Estimates from a network trained on simulations for possibly hypothetical materials (not first-principles results)

ML-DFT (r2SCAN) predicts that an amorphous SiO2/HfO2 stack with an oxide layer whose cations are 50% phosphorus and 50% magnesium (remark: a learned potential made the glass; this method failed a lab check; the HfO2 is largely crystalline) has a threshold voltage shift of -0.331 V. ML-DFT (r2SCAN) predicts that an amorphous SiO2/HfO2 stack with an oxide layer whose cations are 50% thulium and 50% yttrium (remark: a learned potential made the glass; this method failed a lab check; the HfO2 is largely crystalline) has a threshold voltage shift of -0.318 V. ML-DFT (r2SCAN) predicts that amorphous SiO2/HfO2 with an oxide layer of 50% Ag and 50% Ti (remark: a learned potential made the glass; this method failed a lab check; the HfO2 is largely crystalline) has a threshold voltage shift of -0.639 V. ML-DFT (r2SCAN) predicts that an amorphous SiO2/HfO2 stack with an oxide layer whose cations are 75% rubidium and 25% strontium (remark: a learned potential made the glass; this method failed a lab check; the HfO2 is largely crystalline) has a threshold voltage shift of -2.014 V. ML-DFT (r2SCAN) gives an amorphous SiO2/HfO2 stack with an oxide layer whose cations are 75% vanadium and 25% molybdenum (remark: a learned potential made the glass; this method failed a lab check; the HfO2 is largely crystalline) a threshold voltage shift of -0.239 V. ML-DFT (r2SCAN) gives an amorphous SiO2/HfO2 stack with an oxide layer whose cations are 75% barium and 25% strontium (remark: a learned potential made the glass; this method failed a lab check; the HfO2 is largely crystalline) a threshold voltage shift of -1.325 V. ML-DFT (r2SCAN) gives the a-SiO2/a-HfO2 interface with WO_x interlayer (W dose 10.9×10¹⁴ cm⁻²) (remark: a learned potential made the glass; this method failed a lab check; the HfO2 is largely crystalline) a threshold voltage shift of -0.222 V. ML-DFT (r2SCAN) predicts that amorphous SiO2/HfO2 with an oxide layer of 50% Ba and 50% Sc (remark: a learned potential made the glass; this method failed a lab check; the HfO2 is largely crystalline) has a threshold voltage shift of -0.869 V. ML-DFT (r2SCAN) gives amorphous SiO2/HfO2 with an oxide layer of 75% Ca and 25% B (remark: a learned potential made the glass; this method failed a lab check; the HfO2 is largely crystalline) a threshold voltage shift of -0.719 V. ML-DFT (r2SCAN) gives an amorphous SiO2/HfO2 stack with an oxide layer whose cations are 75% titanium and 25% thorium (remark: a learned potential made the glass; this method failed a lab check; the HfO2 is largely crystalline) a threshold voltage shift of -0.137 V. ML-DFT (r2SCAN) predicts that the a-SiO2/a-HfO2 interface with ScO_x interlayer (Sc dose 3.6×10¹⁴ cm⁻²) (remark: a learned potential made the glass; this method failed a lab check; the HfO2 is largely crystalline) has a threshold voltage shift of -0.118 V. ML-DFT (r2SCAN) gives an amorphous SiO2/HfO2 stack with an oxide layer whose cations are 50% germanium and 50% uranium (remark: a learned potential made the glass; this method failed a lab check; the HfO2 is largely crystalline) a threshold voltage shift of -0.202 V. ML-DFT (r2SCAN) gives an amorphous SiO2/HfO2 stack with an oxide layer whose cations are 75% dysprosium and 25% boron (remark: a learned potential made the glass; this method failed a lab check; the HfO2 is largely crystalline) a threshold voltage shift of -0.310 V. ML-DFT (r2SCAN) gives the a-SiO2/a-HfO2 interface with B–In oxide interlayer (cation ratio 50:50, total cation dose 10.9×10¹⁴ cm⁻²) (remark: a learned potential made the glass; this method failed a lab check; the HfO2 is largely crystalline) a threshold voltage shift of -0.122 V. ML-DFT (r2SCAN) gives amorphous SiO2/HfO2 with an oxide layer of 50% Ca and 50% Mo (remark: a learned potential made the glass; this method failed a lab check; the HfO2 is largely crystalline) a threshold voltage shift of -0.518 V. ML-DFT (r2SCAN) predicts that an amorphous SiO2/HfO2 stack with an oxide layer whose cations are 75% praseodymium and 25% gallium (remark: a learned potential made the glass; this method failed a lab check; the HfO2 is largely crystalline) has a threshold voltage shift of -0.487 V.